Machine-learning estimates, not calculations

At the ML-predicted HSE level, interstitial Co next to interstitial Mn in diamond cubic Si (space group Fd-3m) (remark: shallow levels aren't counted) shows an E(+1/0) - E_VBM of 0.81 eV.

At the ML-predicted HSE level, a Sc_Hf-Si_O pair in monoclinic hafnium(IV) oxide (space group P21/c) (remark: shallow levels aren't counted) shows an E(+5/+3) - E_VBM of 2.25 eV.

At the surrogate HSE level, a Lu_Al-Zr_Al pair in α-aluminum(III) oxide (space group R-3c) (remark: shallow levels aren't counted) shows an E(-1/-2) - E_VBM of 7.92 eV.

According to surrogate HSE, a Nb_Ga-Be_i pair in α-gallium mononitride (remark: shallow levels aren't counted) has an E(+1/0) - E_VBM of 3.2 eV.

At the ML-predicted HSE level, Mg on Al's site next to interstitial Cl in wurtzite AlN (space group P63mc) (remark: shallow levels aren't counted) shows an E(+1/0) - E_VBM of 0.33 eV.

According to surrogate HSE, an As_Si-Se_N pair in beta-trisilicon tetranitride (space group P63/m) (remark: shallow levels aren't counted) has an E(-2/-4) - E_VBM of 5.74 eV.

At the estimated HSE level, a Ga_Ge-Sr_Ge pair in α-quartz germanium(IV) oxide (remark: shallow levels aren't counted) shows an E(-2/-3) - E_VBM of 3.98 eV.

At the ML-estimated HSE level, C on N's site next to P on B's site in h-BN (space group P63/mmc) (remark: shallow levels aren't counted) shows an E(0/-1) - E_VBM of 4.41 eV.

According to estimated HSE, a Ba_Si-O_C pair in 4H-carborundum (remark: shallow levels aren't counted) has an E(+2/+1) - E_VBM of 0.45 eV.